ML-rev-vdW-DF2 gives orthorhombic YCu3Sc2S6 (Pnma) a predicted band gap of 1.16 eV.

ML-r2SCAN with hybrid band edges gives a film of Tm0.9Al0.1O1.5 on GaAs (remark: a learned potential made the glass; this method failed a lab check; 4f levels left out) a ΔE_c (Tm0.9Al0.1O1.5 minus GaAs) of 1.95 eV.

ML-DFT-r2SCAN predicts that monoclinic CaRh2Sb2 (C2/m) has a bare plasma frequency ω_pl of 3.88 eV.

ML-r2SCAN+rVV10 gives tetragonal Sn(110) deposited on tetragonal Bi2OS2(001) (remark: this method failed a lab check) an interfacial work of separation of 0.45 J m-2.